ML-DD-RSH-CAM predicts that a N-on-O substitution in O4 P1 Y1 (I4₁/amd) (remark: further charges may be stable) has a (-/0) level relative to the valence band maximum of 4.4 eV.
an ML model of a dielectric-dependent hybrid with spin–orbit coupling predicts that the junction between β-Al₀.₇₅In₀.₅Ga₀.₇₅O₃ and β-AlGaO₃ grown on β-In₀.₂₅Ga₁.₇₅O₃(010) (remark: this method failed a lab check) has a conduction band offset ΔEc (positive if lower in the first layer) of 1.0 eV.
ML-r²SCAN+rVV10 with HSE06 band edges predicts that the interface between Ti (0001) and La₂SiO₅ (100) (X1 oxyorthosilicate type) has an n-type SBH of 1.5 eV.
ML-r2SCAN gives F7 Rh1 Ru1 (P2₁/c) a predicted energy gap of 0.6 eV.
ML-r2SCAN gives Y6Rh2Ge (Immm) a bulk modulus B of 67 GPa.
an ML model of a dielectric-dependent hybrid with spin–orbit coupling predicts that the junction between β-Al₀.₇₅Ga₁.₂₅O₃ and β-Al₁.₅In₀.₂₅Ga₀.₂₅O₃ grown on β-Al₀.₅Ga₁.₅O₃(001) (remark: this method failed a lab check) has a valence band offset ΔEv (positive if lower in the second layer) of 0.2 eV.
ML-r2SCAN predicts that Fe7 Ga1 Mn1 Nb2 Si3 (P4̄2m) has a plasma frequency of 1.9 eV.
ML-r2SCAN predicts that amorphous In30Sn25Zn24Ge21 oxide (remark: a learned potential made the glass) has a zero-frequency dielectric constant of 14.
an ML model of the study of adsorption in HSE06 (starting from r²SCAN+rVV10's structures) gives Ba1 Co1 Ga1(100) surface (P2₁/m) an adsorption energy E_ads of CO calculated with the HSE06 hybrid functional of -1.1 eV.
ML-r²SCAN+U gives C4 Cr1 F13 Mo2 O4 (P1̄) (at 300 K) a lattice thermal conductivity κ_pure of isotopically pure material of 1.2 W/m-K.
ML-r²SCAN+U gives Co1 O36 Pd3 Sb8 Zn12 (Cm) a shear modulus μ of 57 GPa.
ML-r²SCAN+rVV10 gives a two-layer TaCu₂S₂ slab (remark: this method failed a lab check) an energy per unit area required to separate the layers of 0.40 J m-2.